Q: What does ML-r2SCAN meta-GGA give for YAu2In [P2/m]?
A: The estimated band gap is 0.00 eV.

Task: estimate the ML-HSE06 hybrid DFT result for Pb15Sr16SnO48 [Imm2].
Answer: formation energy from the elements -1.73 eV/atom

Task: estimate the ML-r2SCAN meta-GGA result for the largely disordered Mo3Ca–HfSiO4 interface (remark: a learned potential made the glass; this method failed a lab check).
Answer: gate electrode EWF 3.73 eV

Q: What does ML-r2SCAN meta-GGA give for Zr2TaC3 [Pc]?
A: The resistivity ρ at 300 K is 21.3 uOhm cm.

Task: estimate the ML-r2SCAN meta-GGA result for V4CoAs4Pt3 [P-43m].
Answer: free-carrier plasma frequency 1.82 eV

Task: estimate the ML-r2SCAN+rVV10 result for Rb2NaAlSb2 [Ibam].
Answer: average electron effective mass 0.59 m₀

Task: estimate the ML-r2SCAN meta-GGA result for ScW2C3 [C2/m].
Answer: G-modulus 210 GPa

Q: What does ML-r2SCAN meta-GGA give for Ca2LaAg2Al7 [R-3m]?
A: The free-carrier plasma frequency is 4.14 eV.

Q: What does ML-HSE06 hybrid DFT give for an Y_Al center in AgZnAlO3 [P2_1/m] (remark: further charges may be stable)?
A: The (0/+1) defect level above the top of the valence band is 0.18 eV.

Task: estimate the ML-HSE06 hybrid DFT result for the (310) surface of (NH4)2SiF6 [I4/m] (from the bulk band edges).
Answer: IP 10.05 eV

Task: estimate the ML-r2SCAN with HSE06 band edges result for a Ni2In3/Ga2AsP(110) Schottky junction (remark: this method failed a lab check).
Answer: n-type Schottky barrier 1.16 eV

Task: estimate the ML-RPBE result for the (321) surface of Al12Ga24Co2Au [I4/m].
Answer: Ead of N using RPBE -0.41 eV

Q: What does ML-r2SCAN meta-GGA give for the (0001) surface of AgMnSe2 [P-3m1]?
A: The workfunction is 4.38 eV.

Q: What does ML-r2SCAN meta-GGA give for the largely disordered TcNi–HfSiO4 interface (remark: a learned potential made the glass)?
A: The unrelaxed interfacial separation energy per unit area is 1.50 J/m².

Task: estimate the ML-r2SCAN meta-GGA result for silver gallium germanium sulfide [I-4].
Answer: bulk modulus K 40.3 GPa

Q: What does ML-r2SCAN meta-GGA give for Yb15Pa5Ga24Cu3Ni [Pnma]?
A: The formation energy from the elements is -0.57 eV/atom.

Task: estimate the ML-r2SCAN meta-GGA result for amorphous SiO2/HfO2 with an oxide layer of Yb (remark: a learned potential made the glass; this method failed a lab check; the HfO2 is largely crystalline).
Answer: ΔVT -0.253 V

Q: What does ML-r2SCAN+U give for LaCo2F7 [P2_1]?
A: The bulk modulus K is 69 GPa.

Task: estimate the ML-r2SCAN meta-GGA result for Sr and B on each other's sites in SrBeScBO5 [Cm] (charge: 0).
Answer: swap energy ΔE_swap for two nearby atoms 5.17 eV

Task: estimate the ML-r2SCAN with HSE06 band edges result for a MgPd/Si(111) Schottky junction (remark: this method failed a lab check).
Answer: n-type Schottky barrier 0.58 eV

Q: What does ML-r2SCAN+rVV10 give for a-Si32.6Al3.6O49.7N14 (remark: a learned potential made the glass)?
A: The material density is 2.50 g/cm3.

Q: What does ML-HSE06 hybrid DFT give for the (001) surface of LiGdCl4 [I41/a] (from the bulk band edges)?
A: The IP is 9.02 eV.

Task: estimate the ML-HSE06 hybrid DFT result for SrZn(SO4)2 [R-3].
Answer: ε_inf 2.75

Q: What does ML-r2SCAN meta-GGA give for the (103) surface of SrFe2P2 [I4/mmm]?
A: The surface energy is 0.92 J/m².